cubic NbPt in P2_13 by ML-DFT-r2SCAN (remark: probably metallic, and in good metals electrons carry most of the heat) → κ_L,min 0.83 W/(m K)
orthorhombic BeCuRhZr in Pmmm by ML-DFT-r2SCAN (remark: probably metallic, and in good metals electrons carry most of the heat) → κ_L,min 0.98 W/(m K)